{"compound": "Ti₂Ga₃Ge₂", "space_group": "No. 12", "method": "ML-DFT-r2SCAN", "spectral reflectance R(λ) at 633 nm [%]": 56}
{"compound": "Ca3Ag8Zn3", "space_group": "Fmm2", "method": "ML-DFT-r2SCAN", "spectral reflectance R(λ) at 633 nm [%]": 79}
{"compound": "Y5Si4B6Pt10", "space_group": "Fddd", "method": "ML-DFT-r2SCAN", "spectral reflectance R(λ) at 633 nm [%]": 50}
{"compound": "La2Ag2Au", "space_group": "Amm2", "method": "ML-DFT-r2SCAN", "spectral reflectance R(λ) at 633 nm [%]": 62}
{"compound": "CaRh₅", "space_group": "No. 12", "method": "ML-DFT-r2SCAN", "spectral reflectance R(λ) at 633 nm [%]": 74}
{"compound": "Ba₅RuRh₄", "space_group": "No. 123", "method": "ML-DFT-r2SCAN", "spectral reflectance R(λ) at 633 nm [%]": 50}
{"compound": "Ba₂Pt₄InAl₃", "space_group": "No. 115", "method": "ML-DFT-r2SCAN", "spectral reflectance R(λ) at 633 nm [%]": 65}
{"compound": "Sr₁₁Ca₁₂CuBi₁₄", "space_group": "No. 2", "method": "ML-r2SCAN+rVV10", "spectral reflectance R(λ) at 633 nm [%]": 36}
{"compound": "Mg4Ag5C", "space_group": "I4/m", "method": "ML-DFT-r2SCAN", "spectral reflectance R(λ) at 633 nm [%]": 69}
{"compound": "Ta₂Co₃Si", "space_group": "No. 194", "method": "ML-DFT-r2SCAN", "spectral reflectance R(λ) at 633 nm [%]": 54}
{"compound": "ScGa₂", "space_group": "No. 65", "method": "ML-DFT-r2SCAN", "spectral reflectance R(λ) at 633 nm [%]": 60}
{"compound": "NiGa₂Sn₂", "space_group": "No. 127", "method": "ML-DFT-r2SCAN", "spectral reflectance R(λ) at 633 nm [%]": 74}
{"compound": "Zr3Ti4Mn11Nb3Mo", "space_group": "P4/mmm", "method": "ML-DFT-r2SCAN", "spectral reflectance R(λ) at 633 nm [%]": 54}
{"compound": "BaTm₂In₇NiPd₂", "space_group": "No. 4", "method": "ML-DFT-r2SCAN", "spectral reflectance R(λ) at 633 nm [%]": 60}
{"compound": "In₆C₂SeS₃", "space_group": "No. 12", "method": "ML-DFT-r2SCAN", "spectral reflectance R(λ) at 633 nm [%]": 27}
{"compound": "Sr₄Cu₂Ni₅Ge₁₃", "space_group": "No. 6", "method": "ML-DFT-r2SCAN", "spectral reflectance R(λ) at 633 nm [%]": 55}
{"compound": "Co₃Ir₂Ga₄Al", "space_group": "No. 147", "method": "ML-DFT-r2SCAN", "spectral reflectance R(λ) at 633 nm [%]": 55}
{"compound": "Zr₂Ta₄C₅", "space_group": "No. 12", "method": "ML-DFT-r2SCAN", "spectral reflectance R(λ) at 633 nm [%]": 51}
{"compound": "CrNiPtAl", "space_group": "No. 148", "method": "ML-DFT-r2SCAN", "spectral reflectance R(λ) at 633 nm [%]": 54}
{"compound": "PdPt₅Ni₆", "space_group": "No. 10", "method": "ML-DFT-r2SCAN", "spectral reflectance R(λ) at 633 nm [%]": 71}
{"compound": "Ba2Au4Ga3Sb", "space_group": "I4/mmm", "method": "ML-DFT-r2SCAN", "spectral reflectance R(λ) at 633 nm [%]": 63}
{"compound": "LaSn2Ge", "space_group": "P4/mmm", "method": "ML-DFT-r2SCAN", "spectral reflectance R(λ) at 633 nm [%]": 72}
{"compound": "CaLaAg₄", "space_group": "No. 216", "method": "ML-DFT-r2SCAN", "spectral reflectance R(λ) at 633 nm [%]": 67}
{"compound": "PtGaAl", "space_group": "No. 216", "method": "ML-DFT-r2SCAN", "spectral reflectance R(λ) at 633 nm [%]": 88}